Estimated by a model fitted to DFT

We ran ML-r2SCAN+rVV10 on Pd₄Se(001) [P-42₁c] covered by Hf(0001) [P6₃/mmc] and found that its interface separation energy is 4.95 J/m².